1. orthorhombic Sr3Pd3Mg (Cmcm, no. 63): ML-r²SCAN imaginary part of the interband dielectric function at 5 eV 3.33
2. tetragonal Sr8AuP5 (P4/mmm, no. 123): ML-r2SCAN+rVV10 me* along c 1.79 m_e